Predictions of a model fitted to DFT for materials that may not exist

[ML-HSE06 hybrid DFT] Tl2SiTe3 in Cc, native silicon interstitial (remark: further charges may be stable): transition level below conduction band (0/-1) = 0.31 eV